Estimates, from a fitted model

ML-estimated thermal conductivity [W/(m K)]
cadmium zirconium selenide (Cd3Zr2Se7) (P4_2/mnm) = 1.01
Sr10Nb2Sn3O9 = 1.95
erbium niobate = 2.92
SnCd2 intermetallic = 37.8
Be3Sb1.6As0.4 = 9.6
BaTi0.45Zr0.55O3 = 4.69
Nd3WI3O6 = 1.26
K2Cr5SiO18 = 1.88